crystal & theory & remark & result \\
\hline
a-SiO₂/(Rb,Mg)Ox/a-HfO₂ (Rb:Mg = 75:25 in the interlayer) & ML-DFT (r2SCAN) & a learned potential made the glass; this method failed a lab check; the HfO2 is largely crystalline & threshold voltage shift ΔVth -1.79 V \\
Y-terminated aluminium diboride-type YB₂ (112̄1)/Cr (110) interface & ML-r²SCAN+rVV10 & this method failed a lab check & separation work 2.8 J m-2 \\